hexagonal NbSi2(10-10) covered by tetragonal MoSi2(001) / ML-r2SCAN+rVV10 (remark: this method failed a lab check) / work per unit area to separate the interface into two free surfaces: 3.54 J m⁻²
P-6m2 WN(0001) on Fm-3m Au(111), fit 2 / ML-r2SCAN+rVV10 (remark: this method failed a lab check) / work per unit area to separate the interface into two free surfaces: 4.15 J m⁻²
body-centered cubic W(111) covered by face-centered cubic Al(100), coincidence cell 3 / ML-r2SCAN+rVV10 (remark: this method failed a lab check) / work per unit area to separate the interface into two free surfaces: 4.28 J m⁻²
tetragonal Ba3SiO5(001) covered by hexagonal CdSe(11-20), coincidence cell 3 / ML-r2SCAN+rVV10 (remark: this method failed a lab check) / work per unit area to separate the interface into two free surfaces: 0.79 J m⁻²
orthorhombic ScAlO3(100) covered by body-centered cubic Na(110) / ML-r2SCAN+rVV10 (remark: this method failed a lab check) / work per unit area to separate the interface into two free surfaces: 0.75 J m⁻²
cubic PbSe(110) covered by yellow TlI(010) / ML-r2SCAN+rVV10 (remark: this method failed a lab check) / work per unit area to separate the interface into two free surfaces: 0.40 J m⁻²
tetragonal SnF4(001) covered by monoclinic TiO(201) / ML-r2SCAN+rVV10 (remark: this method failed a lab check) / work per unit area to separate the interface into two free surfaces: 3.49 J m⁻²
cubic MgAl2O4(110) covered by orthorhombic WP2(010) / ML-r2SCAN+rVV10 (remark: this method failed a lab check) / work per unit area to separate the interface into two free surfaces: 1.04 J m⁻²
B3 AlSb(110) covered by cubic LaTe(100) / ML-r2SCAN+rVV10 (remark: this method failed a lab check) / work per unit area to separate the interface into two free surfaces: 0.89 J m⁻²
I4/mcm CuAl2(101) on Pnma Sr2Sn(100) / ML-r2SCAN+rVV10 (remark: this method failed a lab check) / work per unit area to separate the interface into two free surfaces: 1.28 J m⁻²
cubic CoSi(110) covered by α-Tl(10-10) / ML-r2SCAN+rVV10 (remark: this method failed a lab check) / work per unit area to separate the interface into two free surfaces: 1.49 J m⁻²
Fd-3m Mg2GeO4(111) on Pbcm PbO(100) / ML-r2SCAN+rVV10 (remark: this method failed a lab check) / work per unit area to separate the interface into two free surfaces: 0.88 J m⁻²
trigonal HfS2(0001) covered by tetragonal Ba4As2O(110) / ML-r2SCAN+rVV10 (remark: this method failed a lab check) / work per unit area to separate the interface into two free surfaces: 0.60 J m⁻²
hexagonal WS2(0001) covered by cubic HfW2(110) / ML-r2SCAN+rVV10 (remark: this method failed a lab check) / work per unit area to separate the interface into two free surfaces: 1.73 J m⁻²
cubic Rb2PbCl6(111) covered by t-ZrO2(100) / ML-r2SCAN+rVV10 (remark: this method failed a lab check) / work per unit area to separate the interface into two free surfaces: 0.53 J m⁻²
orthorhombic NiSi(001) covered by cubic ZnSe(100) / ML-r2SCAN+rVV10 (remark: this method failed a lab check) / work per unit area to separate the interface into two free surfaces: 1.52 J m⁻²
rhombohedral CaPtF6(01-12) covered by rutile-type CoF2(100) / ML-r2SCAN+rVV10 (remark: this method failed a lab check) / work per unit area to separate the interface into two free surfaces: 0.86 J m⁻²
tetragonal BiOCl(001) covered by B2 TmTl(100) / ML-r2SCAN+rVV10 (remark: this method failed a lab check) / work per unit area to separate the interface into two free surfaces: 1.73 J m⁻²
trigonal Te(10-10) covered by cubic V3Si(111) / ML-r2SCAN+rVV10 (remark: this method failed a lab check) / work per unit area to separate the interface into two free surfaces: 3.33 J m⁻²
Pm-3n W(100) on P4/mmm TiAlN2(110) [rock salt (100)], fit 4 / ML-r2SCAN+rVV10 (remark: this method failed a lab check) / work per unit area to separate the interface into two free surfaces: 3.21 J m⁻²
rhombohedral double perovskite Ba2BiSbO6(01-12) covered by hexagonal LiO(10-12) / ML-r2SCAN+rVV10 (remark: this method failed a lab check) / work per unit area to separate the interface into two free surfaces: 1.21 J m⁻²
hexagonal perovskite Ba5Nb4O15(0001) covered by Cu3Au-type NbIr3(100) / ML-r2SCAN+rVV10 (remark: this method failed a lab check) / work per unit area to separate the interface into two free surfaces: 1.53 J m⁻²
Fm-3m Ag(111) on Pnma YScO3(110) / ML-r2SCAN+rVV10 (remark: this method failed a lab check) / work per unit area to separate the interface into two free surfaces: 0.89 J m⁻²
tetragonal Bi2O2Se(112) covered by hexagonal Ti(10-11) / ML-r2SCAN+rVV10 (remark: this method failed a lab check) / work per unit area to separate the interface into two free surfaces: 4.07 J m⁻²
tetragonal CdZnTe2(100) [zincblende (110)] covered by trigonal TiSe2(0001) / ML-r2SCAN+rVV10 (remark: this method failed a lab check) / work per unit area to separate the interface into two free surfaces: 0.20 J m⁻²
hexagonal BaAg5(11-21) covered by wurtzite-stannite Cu2MgSiS4(010) / ML-r2SCAN+rVV10 (remark: this method failed a lab check) / work per unit area to separate the interface into two free surfaces: 0.88 J m⁻²
P41212 TeO2(101) on I4/m Nb5Se4(110) / ML-r2SCAN+rVV10 (remark: this method failed a lab check) / work per unit area to separate the interface into two free surfaces: 0.92 J m⁻²
trigonal Pr2O2S(0001) covered by cubic RuAl(110) / ML-r2SCAN+rVV10 (remark: this method failed a lab check) / work per unit area to separate the interface into two free surfaces: 1.52 J m⁻²
cubic KHgF3(100) covered by cubic ScSe(100) / ML-r2SCAN+rVV10 (remark: this method failed a lab check) / work per unit area to separate the interface into two free surfaces: 3.85 J m⁻²
monoclinic MoTe2(001) covered by tetragonal SnO(001) / ML-r2SCAN+rVV10 (remark: this method failed a lab check) / work per unit area to separate the interface into two free surfaces: 0.28 J m⁻²
R3m MoS2(0001) on Fd-3m Si(111), fit 3 / ML-r2SCAN+rVV10 (remark: this method failed a lab check) / work per unit area to separate the interface into two free surfaces: 0.78 J m⁻²
zinc-blende BN(100) covered by cubic CoGa(110) / ML-r2SCAN+rVV10 (remark: this method failed a lab check) / work per unit area to separate the interface into two free surfaces: 2.36 J m⁻²